Sn<sub>2</sub>In<sub>4</sub>Ge<sub>2</sub>Cl<sub>3</sub>F<sub>9</sub> [P-6m2, No. 187] by ML-r2SCAN+rVV10 → valence-band separation E<sub>v1</sub> − E<sub>v2</sub> 0.09 eV
TaAsF<sub>10</sub> [P-1, No. 2] by ML-r2SCAN+rVV10 → valence-band separation E<sub>v1</sub> − E<sub>v2</sub> 0.00 eV
Ga4AsP3 [Amm2] by ML-r2SCAN+rVV10 → valence-band separation E<sub>v1</sub> − E<sub>v2</sub> 0.00 eV
Tl<sub>3</sub>FrBr<sub>4</sub> [Cmmm, No. 65] by ML-r2SCAN+rVV10 → valence-band separation E<sub>v1</sub> − E<sub>v2</sub> 0.44 eV
SnAu<sub>2</sub>MgSeS<sub>3</sub> [P1, No. 1] by ML-r2SCAN+rVV10 → valence-band separation E<sub>v1</sub> − E<sub>v2</sub> 0.55 eV
KScSe<sub>2</sub>O<sub>8</sub> [P-3m1, No. 164] by ML-r2SCAN meta-GGA → valence-band separation E<sub>v1</sub> − E<sub>v2</sub> 0.01 eV
FrK₂RbInBr₆ [Pna2₁, no. 33] by ML-r2SCAN+rVV10 → valence-band separation E<sub>v1</sub> − E<sub>v2</sub> 0.13 eV
BaB<sub>3</sub>O<sub>7</sub>H<sub>3</sub> [P2<sub>1</sub>/c, No. 14] by ML-r2SCAN meta-GGA → valence-band separation E<sub>v1</sub> − E<sub>v2</sub> 0.00 eV
Mg<sub>2</sub>La<sub>2</sub>O<sub>6</sub>H<sub>2</sub> [P2<sub>1</sub>/c, No. 14] by ML-r2SCAN meta-GGA → valence-band separation E<sub>v1</sub> − E<sub>v2</sub> 0.01 eV
Ce<sub>26</sub>H<sub>5</sub>C<sub>17</sub>N<sub>13</sub>O<sub>15</sub> [Cc, No. 9] by ML-r2SCAN+rVV10 → valence-band separation E<sub>v1</sub> − E<sub>v2</sub> 0.00 eV
Bi<sub>2</sub>AlLiRb<sub>2</sub> [Ibam, No. 72] by ML-r2SCAN+rVV10 → valence-band separation E<sub>v1</sub> − E<sub>v2</sub> 0.07 eV
KGeNbO<sub>5</sub> [C2/c, No. 15] by ML-r2SCAN meta-GGA → valence-band separation E<sub>v1</sub> − E<sub>v2</sub> 0.02 eV